According to ML-r2SCAN with HSE06's shift, Hf0.95Sn0.05O0.8N0.8 glass (remark: a learned potential made the glass; this method failed a lab check) has a predicted Tauc gap of 3.13 eV.

According to ML-r2SCAN with HSE06's shift, Ga44Ge35Te21 glass (remark: a learned potential made the glass; this method failed a lab check) has a predicted Tauc gap of 0.62 eV.

According to ML-r2SCAN with HSE06's shift, (Bi2O3)0.491(Al2O3)0.327(ZrO2)0.182 glass (remark: a learned potential made the glass; this method failed a lab check) has a predicted Tauc gap of 3.52 eV.

According to ML-r2SCAN with HSE06's shift, amorphous Ti75N25 oxynitride with 9% N (remark: a learned potential made the glass; this method failed a lab check) has a predicted Tauc gap of 3.55 eV.